Formula & Symmetry & System & Theory & Remark & Result \\
\hline
HfNiO$_{8}$Sb$_{2}$ & Cmmm & - & ML-r²SCAN+U & - & elastic constant (C12) 23 GPa \\
Mg$_{5}$O$_{10}$P$_{2}$ & P-1 & at a temperature of 300 K & ML-r²SCAN & - & frequency below which heat is carried (50%) 82.3 cm-1 \\
Li4Tl2Sn6O9 & P2/c & - & ML-r²SCAN & - & highest longitudinal phonon frequency at gamma 692 cm-1 \\
Ba2Ni(PO4)2 & C2/m & at 300 K & ML-r²SCAN & - & lattice thermal diffusivity 1.51 mm²/s \\
barium hexachloroplatinate(IV) & R-3 & - & ML-r²SCAN & - & strongest infrared line's intensity 312 km/mol \\
PdCoO$_{2}$ (01−12) (delafossite type)–CuAu (101) interface & - & - & ML-r²SCAN+rVV10 & - & spacing 1.90 Å \\
F$_{8}$GeSn$_{2}$ & C2/m & - & ML-r²SCAN+rVV10 & - & hydrostatic bulk modulus 20 GPa \\
Ru$_{4}$SeSr$_{2}$Zn$_{3}$ & P-4m2 & - & ML-r²SCAN & - & least unscreened plasma energy over polarisations 1.28 eV \\
Ba$_{9}$Bi$_{2}$Hf$_{3}$S$_{15}$Te$_{3}$ & C2 & - & ML-r²SCAN+rVV10 & - & elastic constant (C11) 87 GPa \\
AgBr$_{15}$K$_{8}$PbSn$_{2}$ & P-1 & - & ML-r²SCAN+rVV10 shifted to the HSE06 gap & - & direct absorption at 589 nm 0.0 per μm \\
FKMgO$_{3}$Si & P-6c2 & - & ML-r²SCAN+U shifted to the HSE06 gap & - & refractive index at 589 nm (across c) 1.52 \\
I$_{3}$Na$_{2}$Sn$_{2}$ & I2$_{1}$3 & - & ML-r²SCAN & - & largest shear d 20.3 pC/N \\
SeTeZr & R3m & - & ML-r²SCAN+rVV10 & - & elastic constant (C33) 28 GPa \\
Na3AcBi2Te6 & C2 & - & ML-r²SCAN+rVV10 & - & vibrational free energy (50 K) 15.1 meV/atom \\
Br$_{12}$OsPd$_{2}$ & C2/m & - & ML-HSE & - & predicted least direct gap 1.08 eV \\
Cl$_{2}$H$_{4}$N$_{2}$O$_{4}$STl$_{2}$ & Iba2 & - & ML-HSE & - & predicted least direct gap 4.34 eV \\
Ti2NbRe & Fm-3m & - & ML-GGA-PBEsol & - & Young's modulus 92 GPa \\
Ag$_{2}$Nb$_{7}$Zr$_{3}$ & R-3m & - & ML-r²SCAN & - & least unscreened plasma energy over polarisations 3.19 eV \\
Ba$_{12}$InPt$_{5}$ & C2/m & - & ML-r²SCAN+rVV10 & - & absorption of a small sphere in water (400 to 700 nm) 36.8 μm²/μm³ \\
Ir$_{6}$Mn$_{5}$Pt$_{10}$Zn$_{3}$ & F-43m & - & ML-r²SCAN & - & reflectance (550 nm) 61.6 % \\
LaTaFe2 & Immm & - & ML-r²SCAN & - & spin polarisation of current 17 % \\
Al$_{2}$Rh & Cmcm & - & ML-r²SCAN & - & interband ε2 (2 eV) 12.2 \\
BMo$_{6}$ & R-3 & - & ML-r²SCAN & - & density 9.6 g/cm³ \\
Ge$_{13}$Rh$_{4}$Y$_{3}$ & Pm-3n & - & ML-r²SCAN & probably metallic, and in good metals electrons carry most of the heat & minimum lattice thermal conductivity 0.87 W/(m K) \\